Sr2Sc3H2O8 in I4/mmm, tetragonal | ML-r2SCAN | predicted bandgap energy: 2.46 eV
hafnium carbide/zinc telluride (110) contact | ML-r2SCAN | interface energy E_int: 0.98 J/m²
Sr2PO3Br in Pnma, orthorhombic, antisite Br on the O sublattice | ML-r2SCAN with HSE06 band edges (remark: further charges may be stable) | (0/-) acceptor level above the valence band: 3.20 eV
Mg6Ni5O12 in P31, trigonal | ML-r2SCAN+U | effective mass (holes): 8.3 m_0
Rb2TiTeW3O14 in Imm2, orthorhombic | ML-r2SCAN | electronic dielectric constant: 4.51
single-layer molybdenum disulfide–Sm0.9Al0.1O1.09N0.27 interface | ML-r2SCAN with hybrid band edges (remark: a learned potential made the glass; this method failed a lab check; 4f levels left out) | conduction band offset (barrier for electrons): 2.68 eV
Sr3CrO5 in I4/mcm | ML-HSE06 | predicted bandgap energy: 3.40 eV
FeTa35N18 (110) in Cm, monoclinic | ML-r2SCAN | specific surface energy: 3.01 J/m²
single-layer molybdenum ditelluride–B0.8Ti0.2O1.6 interface | ML-r2SCAN with hybrid band edges (remark: a learned potential made the glass; this method failed a lab check) | conduction band offset (barrier for electrons): 1.15 eV
CeZr4Ir5 in P4/mmm, tetragonal | ML-r2SCAN | predicted bandgap energy: 0.00 eV
Na3TaO4 in I-43m | ML-r2SCAN | enthalpy of formation: -2.51 eV per atom
junction between GaP1−xSbx (x = 0.625) and In0.5Al0.5As0.75P0.25 grown on InAs(110) | ML-HSE06+SOC (remark: this method failed a lab check) | conduction band offset of In0.5Al0.5As0.75P0.25 with respect to GaP0.375Sb0.625: -0.02 eV
antimony trisulfide (100) deposited on hexagonal copper aluminum oxide (11-20) | ML-r2SCAN+rVV10 (remark: this method failed a lab check) | ideal work of separation (W_sep): 0.54 J/m²
C2/c Nb2O5(001) on Cmce Bi2TeO6(010), fit 2 | ML-r2SCAN+rVV10 with HSE06 band edges | valence band offset of Nb2O5 with respect to Bi2TeO6: -0.30 eV
CsRbBe2Tl2Br8 in P21/m, monoclinic | ML-r2SCAN+rVV10 | enthalpy of formation: -1.39 eV per atom
CsBa3SrBe6B7O21 (010) in Pc, monoclinic, from the bulk band edges | ML-r2SCAN | IP: 6.13 eV
rhombohedral alumina (01-12) with a HoTl (110) overlayer | ML-r2SCAN+rVV10 with HSE06 band edges (remark: this method failed a lab check; 4f levels left out) | Ec − EF at the interface: 3.09 eV
TiOs/SiGe (001) contact | ML-r2SCAN | interface energy E_int: 1.23 J/m²
HfNb2InGa2 in Pbcm, orthorhombic | ML-r2SCAN | plasma frequency ωp: 2.85 eV
Sr3Ag2Bi3 in Cmcm | ML-r2SCAN+rVV10 | enthalpy of formation: -0.74 eV per atom
Ba3Y2Ga6NiAu3 in Aea2, orthorhombic | ML-r2SCAN | enthalpy of formation: -0.65 eV per atom
CuO2 in Fmmm | ML-r2SCAN+U | plasma frequency ωp: 2.45 eV
a-Zr0.53Hf0.3Ba0.17O1.83 | ML-r2SCAN+rVV10 (remark: a learned potential made the glass) | gravimetric density: 6.48 g/cm^3
Fe3Co10Si2Ni in R-3m, rhombohedral | ML-r2SCAN | enthalpy of formation: -0.17 eV per atom
a-Ta0.66La0.34O2.16 | ML-r2SCAN+rVV10 (remark: a learned potential made the glass) | E-modulus: 85 GPa
RbInSe2 (0001) in R-3m, rhombohedral | ML-r2SCAN | IP: 1.87 eV
ZrP2O7 in P1, triclinic, neutral O vacancy, O-rich | ML-r2SCAN | formation energy: 4.38 eV
alumina covered by crystalline Tc3Al | ML-r2SCAN (remark: a learned potential made the glass; this method failed a lab check) | Φm,eff: 4.47 eV
Y2NiSi2 in C2/m, monoclinic | ML-r2SCAN | predicted bandgap energy: 0.00 eV
CrGa3Cu4Te8 in I212121, orthorhombic | ML-r2SCAN+rVV10 | bulk modulus B: 56 GPa
a-Si0.57Sc0.23Mg0.2OxNy (N/(N+O) = 0.32) | ML-HSE06 (remark: a learned potential made the glass) | predicted gap with tail states: 4.26 eV
a-As31Ge40Se29 | ML-r2SCAN+rVV10 (remark: a learned potential made the glass) | per-atom formation energy: -0.01 eV per atom